Surrogate-model predictions for known or invented materials (not simulated directly)

Formula  Symmetry  Functional  Result
Tm15Al4SnGeS24  Pmmn  ML-r2SCAN  ratio of bulk to shear moduli (K/G) 1.8
Y4IrPtAg2  P2/m  ML-r2SCAN  longitudinal speed of sound 3.9 km s⁻¹
CsHgAsSe3  C2/m  ML-r2SCAN+rVV10 shifted to the HSE06 gap  n at 589 nm 2.8
Li3Nb3O6(BO3)2  P31m  ML-r2SCAN  maximum effective transverse piezoelectric stress constant of a clamped thin film 2.6 C/m²